Surrogate-model predictions

| crystal | method | remark | work of separation [J/m²] |
|---|---|---|---|
| P4/mmm CoPt(101) on P6_3/mmc WS2(0001) | ML-estimated r2SCAN+rVV10 | this method failed a lab check: work of separation | 0.99 |
| Pm-3m SrMg(110) on Fm-3m Xe(110) | ML-estimated r2SCAN+rVV10 | this method failed a lab check: work of separation | 0.15 |
| Pd(001) on Zr-ended CaZrO3(010) (orthorhombic perovskite structure) | ML-estimated r2SCAN+rVV10 | this method failed a lab check: a work of adhesion's change between two substrates | 1.57 |
| P6_3/mmc Zr2InN(0001) on Cmce Ga(100) | ML-estimated r2SCAN+rVV10 | - | 3.6 |
| R-3m GaGeTe(0001) on I-42d SiO2(001) | ML-estimated r2SCAN+rVV10 | - | 0.3 |
| Be(0001)–TiAl-terminated antiperovskite-type Ti3AlC(001) interface | ML-estimated r2SCAN+rVV10 | this method has passed no lab check, and failed one on pairs that react | 2.84 |
| Pm-3m CoGa(111) on R-3c Ga2O3(10-11) | ML-estimated r2SCAN+rVV10 | this method failed a lab check: work of separation | 1.96 |
| I4/m Nb5Se4(110) on P4/mbm Nb3Si2(100) | ML-estimated r2SCAN+rVV10 | - | 2.8 |
| P6/mmm YCu5(11-21) on Fm-3m ErAs(100) | ML-estimated r2SCAN+rVV10 | - | 1.99 |
| Fd-3m LaPt2(110) on P6_3/mmc Nb2AlC(0001) | ML-estimated r2SCAN+rVV10 | - | 4.15 |
| Fm-3m CsH(100) on I4/mmm Sr2TiO4(001) | ML-estimated r2SCAN+rVV10 | - | 0.3 |
| I4/mmm Mn2Au(110) on Pm-3m ThRh3(100) | ML-estimated r2SCAN+rVV10 | - | 3.88 |